Surrogate-model predictions

monoclinic HfO2, La on the Hf site next to an O atom at an interstitial site / surrogate HSE06 / complex binding energy with E_F at mid-gap 0.17 eV
theta-Al2O3, N_i interstitial beside B on the Al site / ML-HSE06 / binding energy of the complex formed via B_Al(0) + N_i(+2) → B_Al–N_i(+2) 1.38 eV
3C-SiC, Ba atom occupying a Si site next to P in place of one Si atom / ML-HSE06 / fixed-charge binding energy (q = +1) 0.53 eV
wurtzite GaN [P63mc], 1NN complex of one C atom in place of a host N atom with substitutional Cu on the Ga site / ML-HSE06 / binding energy (positive if they attract) (C_N(+1) + Cu_Ga(0) + h⁺ → C_N–Cu_Ga(+2)) 3.4 eV
silicon, vacancy on the Si site next to a Co interstitial / ML-predicted HSE06 / binding energy of the neutral pair 2.11 eV